Surrogate-model predictions

When an YMg(110)/trigonal SiO2(10-10) stack is calculated with ML-estimated r²SCAN+rVV10 (remark: this method failed a lab check: work of separation), the interface separation energy is 3.43 J/m². We ran ML-estimated r²SCAN+rVV10 on an Ag3Sn(100)/MnPt(001) stack and found that its interface separation energy is 2.69 J/m². When a VIr3(110)/LaPt2(111) stack is calculated with ML-estimated r²SCAN+rVV10, the interface separation energy is 4.11 J/m². We ran ML-estimated r²SCAN+rVV10 on an YGa2(11-20)/MgTe(11-20) stack (remark: this method failed a lab check: work of separation) and found that its interface separation energy is 0.88 J/m². When Fm-3m La(111) on Fd-3m MgCu2(111) is calculated with ML-estimated r²SCAN+rVV10, the interface separation energy is 2.62 J/m². We ran ML-estimated r²SCAN+rVV10 on a CoSn(10-10)/NiGe(001) stack and found that its interface separation energy is 2.95 J/m². We ran ML-estimated r²SCAN+rVV10 on I4/mcm CoSn2(100) on C2/m TaAs2(20-1) and found that its interface separation energy is 1.32 J/m². When a Pd(111)/Nb(110) stack is calculated with ML-estimated r²SCAN+rVV10, the interface separation energy is 5.04 J/m². We ran ML-estimated r²SCAN+rVV10 on a KH(100)/AlInAs2(100) [zincblende (110)] stack and found that its interface separation energy is 0.46 J/m². When a cubic TaN(100)/Cs(110) stack is calculated with ML-estimated r²SCAN+rVV10, the interface separation energy is 0.43 J/m². When Pbam Y4C5(100) on Pmn21 Cu2ZnSiS4(010) is calculated with ML-estimated r²SCAN+rVV10 (remark: this method failed a lab check: work of separation), the interface separation energy is 1.09 J/m². When a TaC(100)/HoTl(110) stack is calculated with ML-estimated r²SCAN+rVV10, the interface separation energy is 2.12 J/m². When Pm-3m SrTl(110) on I4/mmm In(110) is calculated with ML-estimated r²SCAN+rVV10, the interface separation energy is 1.28 J/m². When a ZrTe2(0001)/PdTe(0001) stack is calculated with ML-estimated r²SCAN+rVV10, the interface separation energy is 1.22 J/m². We ran ML-estimated r²SCAN+rVV10 on I41md NbP(001) on Pmn21 Ag3PS4(100) (remark: this method failed a lab check: work of separation) and found that its interface separation energy is 2.73 J/m². When a Zn(0001) coating on N-terminated Ta2N(−12−11) (ε-Fe2N structure) is calculated with ML-estimated r²SCAN+rVV10 (remark: this method has passed no lab check, and failed one on pairs that react), the work of interfacial separation per unit area is 2.08 J/m². When Sn(100) on PdSi(011) (MnP structure) is calculated with ML-estimated r²SCAN+rVV10 (remark: this method has passed no lab check, and failed one on pairs that react), the work of interfacial separation per unit area is 1.55 J/m². We ran ML-estimated r²SCAN+rVV10 on a Pt3Ge(101)/TaS2(0001) stack and found that its interface separation energy is 1.81 J/m². We ran ML-estimated r²SCAN+rVV10 on a PtCoO2(01-12)/Sn(100) stack and found that its interface separation energy is 1.64 J/m². We ran ML-estimated r²SCAN+rVV10 on Pm-3m ScAl3(100) on Fm-3m Ag(100) and found that its interface separation energy is 2.62 J/m². We ran ML-estimated r²SCAN+rVV10 on a Cu(111)/Ca3SiO(001) stack (remark: this method failed a lab check: work of separation) and found that its interface separation energy is 1.43 J/m². We ran ML-estimated r²SCAN+rVV10 on a Lu(10-10)/ZrOS(100) stack (remark: this method failed a lab check: work of separation) and found that its interface separation energy is 3.37 J/m². When a Tm(0001)/ε-GaSe(0001) stack is calculated with ML-estimated r²SCAN+rVV10 (remark: this method failed a lab check: work of separation), the interface separation energy is 1.53 J/m². When a ferroelectric orthorhombic HfO2(100)/MgSiN2(010) stack is calculated with ML-estimated r²SCAN+rVV10, the interface separation energy is 3.02 J/m².